compound; symmetry; case; functional; remark; result
double perovskite NbGdBa2O6; I4/m, No. 87; -; ML-r²SCAN; -; hole eff. mass 2.54 m0
YLi2Si2; I4/mmm; -; ML-r²SCAN; -; room-temperature resistivity 17.8 μΩ-cm
CoZn13 on AlAs(110); -; -; ML-r²SCAN; -; interfacial energy 0.91 J/m²
ZnP2; C2/c, No. 15; -; ML-r²SCAN; -; high-frequency dielectric constant ε∞ (r2SCAN) 10.0
Pt8Ir4Ni18Ta3Li3; P-3m1, No. 164; -; ML-r²SCAN; -; bulk elastic modulus 219 GPa
Mg3GePdAu; Cmce, No. 64; -; ML-r²SCAN; -; bulk elastic modulus 82 GPa
Ga7In4As10P; P-1, No. 2; As-site vacancy; ML-HSE06; further charges may be stable; trap level Et − Ev (-/0) 0.79 eV
CuY2KS4 (010); Cmcm, No. 63; -; ML-r2SCAN+rVV10; -; surface energy per unit area 0.59 J/m²
InLaS3; P1, No. 1; -; ML-DD-r2SCANH with spin-orbit coupling; -; predicted band gap 2.62 eV
amorphous Ge62Zn38 oxide; -; -; ML-r2SCAN+rVV10; a learned potential made the glass; mass per unit volume 4.65 g cm⁻³
RbPo2TaC2S2 (11-20); R3m, No. 160; -; an ML model of the study of adsorption in HSE06 (starting from r2SCAN's structures); -; hydrogen adsorption energy calculated with the HSE06 hybrid functional -0.46 eV
Zn2Cu4MnTi; Cmm2, No. 35; -; ML-r²SCAN; -; predicted band gap 0.00 eV